Within ML-r2SCAN, KRb₄F₅ (space group I4/m, No. 87) is found to have an electronic part of the relative permittivity (εel) of 2.02.
Within ML-r2SCAN, a-B₀.₈₃Ta₀.₁₃Ti₀.₀₄O₁.₆₅ (remark: a learned potential made the glass) is found to have a total dielectric constant (electronic + ionic) of 5.45.
Within ML-r2SCAN, AlCoZrSi (space group F4̄3m, No. 216) is found to have a free-carrier plasma frequency of 2.45 eV.
Within ML-r2SCAN+rVV10, the (150) surface of Pb5HfTi4O15 (space group Cmm2) is found to have an ionisation energy of 5.61 eV.
Within ML-r2SCAN, Mn₃Ba on top of amorphous Al₂O₃ (remark: a learned potential made the glass) is found to have a rigid work of separation of 1.74 J m-2.
Within ML-r2SCAN, NaSi₂H₅O₅N₂ (space group Cc, No. 9) (remark: without LO-TO splitting) is found to have a highest optical phonon frequency at Γ of 3554 1/cm.
Within ML-r2SCAN, amorphous SiO2/HfO2 with an oxide layer of 50% Be and 50% Tm (remark: a learned potential made the glass; this method failed a lab check; the HfO2 is largely crystalline) is found to have a Vt shift of -0.133 V.
Within ML-HSE06 + SOC, the InP/In₀.₆₈₇₅Al₀.₁₂₅Ga₀.₁₈₇₅As heterojunction, (110) orientation, at the in-plane lattice constant of GaSb (remark: this method failed a lab check) is found to have a conduction band offset Ec(In₀.₆₈₇₅Al₀.₁₂₅Ga₀.₁₈₇₅As) − Ec(InP) of -0.21 eV.
W2Si3As3Te4 (space group P-6) was studied in ML-r2SCAN+D4, where its E_f equals -0.15 eV per atom.
amorphous SiO2/HfO2 with an oxide layer of Nd, at 10.9×10¹⁴ cations/cm² was studied in ML-r2SCAN (remark: a learned potential made the glass; this method failed a lab check; the HfO2 is largely crystalline), where its Vt shift equals -0.574 V.
Within ML-r2SCAN and HSE06, K2NaCrF6 (space group Fm-3m) is found to have an electronic part of the relative permittivity (εel) of 2.06.
RhNi₃Ti₄ (space group R3̄m, No. 166) was studied in ML-r2SCAN, where its αV/3 at 300 K equals 10.4 10⁻⁶/K.